Predictions of a model fitted to DFT for materials that may not exist

ML-HSE06 + spin-orbit coupling run on GaAs/In0.4375Al0.125Ga0.4375As0.5P0.5 heterostructure on a (001) GaAs substrate (remark: this method failed a lab check) finished: electron barrier from the first layer into the second = 0.04 eV
ML-r²SCAN run on TaNb2C [R-3m], (0001)-oriented surface finished: work function = 4.65 eV
ML-r²SCAN run on F-terminated diamond(110) contacted by YPb2 finished: interface energy = -4.93 J/m²
ML-r²SCAN run on Br3F8 [P21/c], at 300 K finished: isotopically pure lattice thermal conductivity = 0.78 W/(m K)
ML-HSE06 + spin-orbit coupling run on Hg0.6875Zn0.3125S0.5Te0.5/InSb on InAs0.25P0.75(001) (remark: this method failed a lab check) finished: hole barrier from the first layer into the second = -1.03 eV
ML-r²SCAN+rVV10 run on CSr3Ag [Cmcm] finished: shear modulus = 13.3 GPa
ML-r²SCAN run on Ta2Mg4O9 [P-1], (010)-oriented surface finished: surface energy = 1.19 J/m²
ML-r²SCAN run on Al3InSb4 [P21/m], neutral Sb-site vacancy, Sb-rich chemical potentials finished: defect formation energy = 3.03 eV